According to ML-r2SCAN with HSE06's shift, a-S-Te-Si (39 at.% Te and 11 at.% Si, balance S) (remark: a learned potential made the glass; this method failed a lab check) has an estimated Tauc gap of 0.8 eV.

At the ML-r2SCAN and r2SCAN+rVV10 level, TeS₂ (space group C2) shows a static dielectric constant of 12.

According to ML-r2SCAN+rVV10, the (010) face of Ag₂CdSBr₂ (space group Cmc2₁) has a surface energy of 0.3 J/m².

According to ML-r2SCAN, Y₄Si₂C (space group C2/m) has a bulk modulus of 77 GPa.

At the ML-r2SCANh level, Ba₂DyTaW₂O₁₂ (space group P2₁/c) (remark: without LO-TO splitting) shows a highest zone-center phonon of 918 cm⁻¹.

According to ML-r2SCAN, Ba₄PdGa (space group C2/c) has a plasma frequency of 1.7 eV.

According to ML-r2SCAN+rVV10, a-Ca-Y-O (cation ratio Ca:Y = 76:24) (remark: a learned potential made the glass) has a Young's modulus of 77 GPa.

At the ML-r2SCAN level, the (100) surface of MgHgGe2N4 (space group I-4) shows a surface energy of 1.9 J/m².